# Estimates from a network trained on simulations for known or invented materials (not calculations)

Sr2In3PaSe6 (No. 12); ML-r2SCAN+rVV10; average electron effective mass: 17.8 m_e
BeCo on amorphous HfO2 with 4.5 O/nm² between them; ML-r²SCAN (remark: a learned potential made the glass; this method failed a lab check); gate electrode EWF: 4.21 eV
1L MoSSe (S side down) on a PdBi2 electrode; ML-r2SCAN+rVV10; work per unit area to rigidly separate the interface: 0.40 J m⁻²
SiO2 (silica) (No. 61), point defect v_O; ML-r2SCAN with HSE06 band edges (remark: further charges may be stable); donor level (+/0) above Ev: 3.03 eV